Surrogate-model predictions for materials that may not exist (not simulated directly)

When NaO6Sr3Ta (No. 40) (evaluated at temperature T = 300 K) is calculated with ML-DFT (r2SCAN), the median free path (heat carriers) is 30.3 nm. When HfMo2O20Sn7 (No. 65) (evaluated at temperature T = 300 K) is calculated with ML-DFT (r2SCAN), the median free path (heat carriers) is 86 nm.